ML-r2SCAN on a learned potential's paths predicts that Ba migration by the interstitial mechanism in BaCd2P2 [P-3m1] (charge: 3, path: the easiest) has an activation energy for migration of 0.98 eV.
ML-r2SCAN on a learned potential's paths gives diffusion of interstitial Al in MnAlAs [P4/nmm, #129] (path: the easiest) an activation energy for migration of 0.59 eV.
ML-HSE06 on a learned potential's paths gives migration of the Sn vacancy in Sb₂Sn₃ [R3̄m, #166] (ion charge: -2, path: the easiest) an activation energy for migration of 0.60 eV.
ML-r2SCAN on a learned potential's paths gives diffusion of interstitial Li in Li₂Ho₂B₂TeO₁₀ [P2₁/c, #14] (ion charge: 1, path: the easiest) an activation energy for migration of 0.34 eV.
ML-HSE06 on a learned potential's paths gives migration of the F vacancy in CsThSe₂F [P2₁/m, #11] (ion charge: -1, path: the easiest) an activation energy for migration of 0.86 eV.
ML-r2SCAN on a learned potential's paths predicts that migration of the Ru vacancy in RuVO₄ [I4₁/amd, #141] (ion charge: 3, path: the easiest) has an activation energy for migration of 2.64 eV.
ML-r2SCAN on a learned potential's paths predicts that migration of the Bi vacancy in Zr₂Co₃BiAs₆ [Pmm2, #25] (path: the easiest) has an activation energy for migration of 1.53 eV.
ML-HSE06 on a learned potential's paths predicts that diffusion of interstitial Ni in Ni₂TiO₄ [Pnma, #62] (ion charge: 2, path: the easiest) has an activation energy for migration of 1.00 eV.
ML-r2SCAN+rVV10 on a learned potential's paths predicts that Li migration by the vacancy mechanism in LiMn5Cl11 [C2/m] (charge: 1, path: the easiest) has an activation energy for migration of 0.65 eV.
ML-HSE06 on a learned potential's paths gives F migration by the vacancy mechanism in LiBF4·H2O [Pnna] (charge: -1, path: the easiest) an activation energy for migration of 0.38 eV.
ML-r2SCAN on a learned potential's paths gives K migration by the vacancy mechanism in KThTiSb4 [Imma] (path: the easiest) an activation energy for migration of 0.67 eV.
ML-HSE06 on a learned potential's paths gives migration of the Cd vacancy in HgCd₇O₈ [F4̄3m, #216] (ion charge: 2, path: the easiest) an activation energy for migration of 0.89 eV.
ML-r2SCAN on a learned potential's paths gives migration of the Cu vacancy in CuCN₂ [I4̄2d, #122] (ion charge: 2, path: the easiest) an activation energy for migration of 0.75 eV.
ML-r2SCAN on a learned potential's paths gives migration of the Ag vacancy in AgGaO₂ [I4̄2d, #122] (ion charge: 1, path: the easiest) an activation energy for migration of 0.24 eV.
ML-HSE06 on a learned potential's paths predicts that diffusion of interstitial Ag in Y₃AgGeSe₇ [P6₃, #173] (ion charge: 1, path: the easiest) has an activation energy for migration of 0.22 eV.
ML-r2SCAN on a learned potential's paths gives diffusion of interstitial Mg in CdMg₄Se₅ [I4̄m2, #119] (ion charge: 2, path: the easiest) an activation energy for migration of 0.82 eV.
ML-HSE06 on a learned potential's paths gives migration of the Cu vacancy in CuV₂S₆ [P1̄, #2] (ion charge: 2, path: the easiest) an activation energy for migration of 0.87 eV.
ML-HSE06 on a learned potential's paths predicts that Cu migration by the interstitial mechanism in HgCuYTe2S [Cmcm] (charge: 1, path: the easiest) has an activation energy for migration of 0.21 eV.
ML-HSE06 on a learned potential's paths gives migration of the Li vacancy in Li₈TaSb₇O₂₄ [R3, #146] (ion charge: 1, path: the easiest) an activation energy for migration of 1.44 eV.
ML-HSE06 on a learned potential's paths predicts that O migration by the vacancy mechanism in TiSn7O16 [Immm] (charge: -2, path: the easiest) has an activation energy for migration of 1.26 eV.
ML-r2SCAN+rVV10 on a learned potential's paths gives migration of the Zn vacancy in ZnIn₂SnAs₄ [I4̄2m, #121] (ion charge: 2, path: the easiest) an activation energy for migration of 2.11 eV.
ML-r2SCAN on a learned potential's paths predicts that migration of the Ni vacancy in Ni₄ZnBi [C2/m, #12] (path: the easiest) has an activation energy for migration of 0.96 eV.
ML-r2SCAN+rVV10 on a learned potential's paths predicts that migration of the As vacancy in ScAs₃S₆ [P3, #143] (path: the easiest) has an activation energy for migration of 0.83 eV.
ML-r2SCAN on a learned potential's paths gives diffusion of interstitial Zr in Zr₃Co₆Si₅ [Pmmn, #59] (path: the easiest) an activation energy for migration of 1.50 eV.